{"compound": "ScInN2", "space_group": "Pmc21", "system": "at 300 K", "method": "ML-r2SCAN", "lattice thermal conductivity at a grain size of 100 nm [W m-1 K-1]": 17.8}